These calculated values have been blurred a little, so none is exact.

For Co migration by the interstitial mechanism in AlN (P63mc, wurtzite, charge +1, unpaired electrons: 2), the approximate DFT-HSE06 E_m in the (0 0 1) plane is 1.33 eV.
Approximate r2SCAN+rVV10 with HSE06 band edges puts the conduction-band offset (Ag3PS4 minus CaF2) for the orthorhombic Ag3PS4(010)/cubic CaF2(111) interface at -3.04 eV.
Property: conduction-band offset (SiO2 minus NiTiO3); system: P41212 SiO2(101) on R-3 NiTiO3(0001); approximate r2SCAN+rVV10 with HSE06 band edges value: about 2.0 eV.
For Mg in place of Ge or Si at the interface of Si0.5Ge0.5 on Si(111) (1.95×10¹⁴ per cm²) (remark: the alloy is an ordered stand-in), the approximate DFT-r2SCAN E_seg (from bulk Si) is -0.5 eV.
Here the ΔE_m for 3D migration for Ar diffusing interstitially in rhombohedral AlLaO3 (q=0) is given by approximate DFT-HSE06 as about 1.16 eV.
The short answer is that the approximate r2SCAN+rVV10 with HSE06 band edges valence-band offset (PtSe2 minus Mo0.5W0.5S2) for the 2D heterostructure Mo0.5W0.5S2/PtSe2 (remark: this method failed a lab check: barrier for holes) is 0.10 eV.
We consider a cubic YAg(110) contact to monoclinic As2Se3(010) (remark: this method failed a lab check: a barrier's change between two metals on one substrate), for which the approximate r2SCAN+rVV10 with HSE06 band edges hole barrier height is 1.1 eV.
Note that the approximate r2SCAN+rVV10 with HSE06 band edges valence-band offset (HfNBr minus ZrSe2) for the 2D heterostructure ZrSe2/HfNBr (remark: this method failed a lab check: barrier for holes) is -0.63 eV.
The approximate DFT-r2SCAN number for the E_seg (relative to bulk Si0.5Ge0.5) of the Cu interstitial at the interface between Si0.5Ge0.5 and the Si(111) substrate (0.65×10¹⁴ cm⁻²) (remark: another sort of site lies lower; the alloy is an ordered stand-in) is -0.23 eV.
The value we adopt for the approximate r2SCAN+rVV10 with HSE06 band edges valence-band offset (Sb2S3 minus CdP2) of the orthorhombic Sb2S3(100)/orthorhombic CdP2(100) interface is about -0.80 eV.
Entry for the Y–Ge complex (YZr–GeZr) in monoclinic ZrO2 (P21/c, no. 14): approximate PBE0 (0/-) CTL above the VBM = 0.89 eV.
What does approximate DFT-HSE06 give for the binding energy (energy cost of separating the pair) for E_F at the VBM of the F–Cl complex (FO–ClO) in alpha-Al2O3 (remark: a lower state of Cl_O–F_O(+3) may be missing)? 0.6 eV.
Applied to Si in place of Ga or In at the interface of In0.5Ga0.5P on GaAs(001) (1.56×10¹⁴ per cm²), approximate DFT-HSE06 gives the relative energy (Ga site in bulk-like GaAs vs. main interface site) as 0.14 eV.
For the ΔE_seg per defect for the O-decorated (10-14) grain boundary of Ru (interstitial site no. 1), the approximate r2SCAN (Ansatz, on a learned potential's structure, grain ang: 14, mesh ang: 32, relaxed ang: 10) value is -2.54 eV.
Based on approximate DFT-r2SCAN, the E_seg (from bulk Ge) for the Cu interstitial at the interface between GaAs and the Ge(001) substrate (0.78×10¹⁴ cm⁻²) (remark: another sort of site lies lower) is estimated at about -0.14 eV.
Based on approximate r2SCAN+rVV10, the unrelaxed work of separation W_sep for the Re(0001)/1L-phosphorene contact (remark: the sheet didn't stay whole) is estimated at 4.40 J/m^2.
Checked the approximate DFT-r2SCAN site energy w.r.t. the main interface site (substituting for Al, 1st In0.5Al0.5As atomic layer) for B_Al, B_Ga or B_In at the In0.5Al0.5As/In0.5Ga0.5As(001) interface (1.44×10¹⁴ cm⁻²) and got 0.02 eV.
